# A fitted model's guesses for possibly hypothetical materials (not first-principles results)

[ML-r2SCAN+rVV10] GaBr₃ bilayer (remark: this method failed a lab check): work of separation = 0.170 J/m²
[ML-r2SCAN+U] olivine MgMnGeO₄, (011) surface: ionization potential = 4.73 eV
[ML-r2SCAN] ScIn₃Se₆ [P3m1, no. 156]: mean lattice thermal conductivity with one isotope of each element at 300 K by the Boltzmann equation in r2SCAN = 2.66 W/(m K)
[ML-r2SCAN with hybrid band edges] a-Sc₀.₉La₀.₁O₀.₉₁N₀.₃₉/ML WS₂ heterojunction (remark: a learned potential made the glass; this method failed a lab check): electron barrier = 2.25 eV